Crystal & Method & Remark & Work of separation (WoS) [J m⁻²] \\
\hline
Ir(111) on a Ti-terminated Ti$_{2}$GaC(0001) (211 MAX structure) substrate & ML-r²SCAN+rVV10 & this method failed a lab check & 6.35 \\
Sb(0001) on Ti-ended Ti3AlC2(0001) (312 MAX structure) & ML-r²SCAN+rVV10 & this method failed a lab check & 2.13 \\
Na(110) on a MgTiO$_{3}$(10$\bar{1}$4) (ilmenite structure) substrate & ML-r²SCAN+rVV10 & this method failed a lab check & 0.70 \\
Rh(001) on a BaO-terminated BaTiO$_{3}$(001) (cubic perovskite structure) substrate & ML-r²SCAN+rVV10 & this method failed a lab check & 0.96 \\